Provenance: each value below was estimated by a machine-learned model emulating the named method, and none was calculated or measured. Some random noise has been added.

Estimated solute segregation energy (energy with the dopant at its preferred interface site less that with it in the semiconductor) for a substitutional Te atom located at the Ge(001)/NiSi2 boundary (remark: an idealized interface) (ML-r2SCAN): about -2.6 eV.
Next is interstitial Ti in the interfacial region of Gd5Si3/Si(111) (remark: an idealized interface), where ML-r2SCAN puts the segregation energy per atom (most stable interface position minus a position inside the semiconductor) at about -2.0 eV.
The ML-r2SCAN data give the best-site segregation energy (interface minus semiconductor interior) for GdSi2 on Ge(111) with Bi on the Ge sublattice at the interface (remark: an idealized interface) as -1.91 eV.
With the ML-r2SCAN functional, the energy of segregation (dopant at the optimal interface site minus dopant in the semiconductor) for interstitial B at an interface site in the Yb/Ge(110) stack (remark: an idealized interface) works out to -2.8 eV.
The ML-r2SCAN data give the segregation energy for Pt at an interstitial site in the interfacial region of Sc3Si5/SiGe(001) (remark: an idealized interface) as about -2.97 eV.
At the ML-r2SCAN level, the interfacial dopant segregation energy for the HfGe2/Ge(001) interface with the Ag interstitial (remark: an idealized interface) is -2.2 eV.
Note on the Mo_i defect at the buried interface of Y5Ge3-covered Si(001) (remark: an idealized interface): energy of segregation (dopant at the optimal interface site minus dopant in the semiconductor) with ML-r2SCAN is -2.2 eV.
In the case of P occupying one Ge site at the boundary between Ge(001) and a film of VNi2 (remark: an idealized interface), the segregation energy (best interface site versus semiconductor bulk, negative values favour pile-up) from ML-r2SCAN is -1.63 eV.
ML-r2SCAN predicts the dopant segregation energy (positive if the dopant prefers the semiconductor interior to every interface site) for Mg on Ge(001) with the Si_Ge substitutional defect at the interface (remark: an idealized interface) to be -0.09 eV.
Note on a substitutional Sb atom at the interface that Si(111) forms with ZrIr3 (relaxed from COD 1523584) (remark: an idealized interface): interface segregation energy with ML-r2SCAN is -1.1 eV.
The entry for one W atom in an interstitial position placed at the amorphous Zr0.6Tm0.4O1.54N0.17-on-Si(001) interface (remark: an idealized interface; a learned potential made the glass) records the ML-r2SCAN interfacial segregation energy (energy at the preferred interface site, taking the semiconductor interior as zero) as -5.4 eV.
In this work, the dopant segregation energy for an interstitial S atom at the junction of VIr and Si(111) (remark: an idealized interface) at the ML-r2SCAN level is -2.4 eV.
The ML-r2SCAN segregation energy (negative when the best interface site is more stable than a site inside the semiconductor) for Ag on Si(110) with one Sb atom in place of a host Si atom at the interface (remark: an idealized interface) is -1.5 eV.
The ML-r2SCAN functional places the dopant segregation energy (positive if the dopant prefers the semiconductor interior to every interface site) for Nb3Ge on Ge(111) with interstitial O at the interface (remark: an idealized interface) at about -1.1 eV.
Property: interfacial segregation energy (energy at the preferred interface site, taking the semiconductor interior as zero); system: the Li interstitial at the buried interface of BaSi (relaxed from COD 2311051)-covered Si(001) (remark: an idealized interface); ML-r2SCAN value: -0.6 eV.
The interfacial segregation energy for interstitial Al at the junction of amorphous La0.8Si0.2O1.6 and Si(001) (remark: an idealized interface; a learned potential made the glass), according to ML-r2SCAN, is -0.5 eV.
Method: ML-r2SCAN; property: interface segregation energy; structure: Zn at a site normally held by Ge at the interface that Ge(110) forms with Ag (fcc) (remark: an idealized interface); value: about -0.5 eV.
If you need the best-site segregation energy for an extra Pd atom between lattice sites at the interface that Ge(001) forms with NiGa (remark: an idealized interface), ML-r2SCAN gives -1.72 eV.
